A fitted model's guesses for known or invented materials:

ML-hybrid DFT (HSE06) run on ordered inverse spinel Mg2TiO4(110) surface, from the bulk band edges finished: ionization potential = 7.32 eV
ML-HSE06 + spin-orbit coupling run on InxAl1−xSb (x = 0.25)/In0.125Al0.875As0.375Sb0.625 heterojunction on InAs0.625Sb0.375(001) (remark: this method failed a lab check) finished: conduction band offset ΔEc (positive if lower in In0.25Al0.75Sb) = -0.33 eV
ML-r2SCAN+rVV10 run on Au1 Sn1 Te4 in P2/m, neutral Au vacancy (VAu), Au-rich finished: formation enthalpy = 1.02 eV
ML-r2SCAN+rVV10 with HSE06 band edges run on KF (100) deposited on trigonal SiO2 (10-10), fit 2 finished: valence band offset ΔEv (positive if lower in SiO2) = -0.20 eV
ML-DFT (r2SCAN) run on In1 N1 Nb3 in Cmcm finished: plasma energy ħω_p = 3.41 eV
ML-DFT (r2SCAN) run on Fe75Co16B9 metallic glass (at.%) (remark: a learned potential made the glass) finished: mass density (ρ) = 7.69 g/cc
ML-hybrid DFT (HSE06) run on Sb8H8Se2 in P21/c, Sb vacancy (remark: further charges may be stable) finished: (1+/0) level relative to the valence band maximum = 0.37 eV
ML-r2SCAN0 run on O12 Sc2 Si3 Sr3 in Ia-3d finished: high-frequency dielectric constant = 3.03
ML-DFT-PBEsol run on hexagonal HoInO3 (remark: without LO-TO splitting) finished: highest-frequency Γ mode without LO–TO splitting = 637 cm^-1
ML-DFT (r2SCAN) run on amorphous Si87Al7Ge6 oxide (remark: a learned potential made the glass) finished: static dielectric constant ε0 = 3.99
ML-HSE06 + spin-orbit coupling run on GaAs1−xSbx (x = 0.9375)/In0.6875Ga0.3125As0.375Sb0.625 heterojunction on InAs(001) (remark: this method failed a lab check) finished: conduction band offset ΔEc (positive if lower in GaAs0.0625Sb0.9375) = -0.45 eV
ML-DFT (r2SCAN) run on In2MoO3 in P3, neutral In vacancy, In-rich finished: formation enthalpy = 0.76 eV
ML-hybrid DFT (HSE06) run on Mg1 O6 W1 Zr1 in R3 finished: predicted energy band gap = 4.75 eV
ML-r2SCAN+rVV10 run on a-(Al2O3)0.398(Ta2O5)0.297(TiO2)0.305 (remark: a learned potential made the glass) finished: formation energy = -3.15 eV per atom
ML-DFT (r2SCAN) run on Ba3IrO6 in P63/mmc finished: modulus of rigidity (G) = 33.1 GPa
ML-DFT (r2SCAN) run on Tc3Sn on amorphous ZrO2 (remark: a learned potential made the glass) finished: rigid work of separation = 0.86 J/m2